ML estimates for possibly hypothetical materials.

ML-r2SCAN run on Sr3LaAs8Ir8 (P42/mmc) finished: interband ε2 at 1.25 eV = 19
ML-r2SCAN run on Mg3HfZr3 (P63/m) finished: interband ε2 at 1.25 eV = 34
ML-r2SCAN run on Cu3Te4 (C2/m) finished: interband ε2 at 1.25 eV = 25
ML-r2SCAN run on Sb7Pt2S2 (Imm2) finished: interband ε2 at 1.25 eV = 21
ML-r2SCAN run on Ba2Ca6HoBRh3 (Cm) finished: interband ε2 at 1.25 eV = 18
ML-r2SCAN run on SrPd3Si2 (C2/m) finished: interband ε2 at 1.25 eV = 28
ML-r2SCAN run on Yb2Ge (P63/mmc) finished: interband ε2 at 1.25 eV = 16
ML-r2SCAN run on Pd2InAl (P4/mmm) finished: interband ε2 at 1.25 eV = 4.8
ML-r2SCAN run on Ca5Pb3 (P63/mcm) finished: interband ε2 at 1.25 eV = 12
ML-r2SCAN run on Sc2Al5IrB2 (P4mm) finished: interband ε2 at 1.25 eV = 27
ML-r2SCAN run on Sc2Ni2Bi (P4/mbm) finished: interband ε2 at 1.25 eV = 31
ML-r2SCAN run on V6ZnP2Se3 (C2/m) finished: interband ε2 at 1.25 eV = 22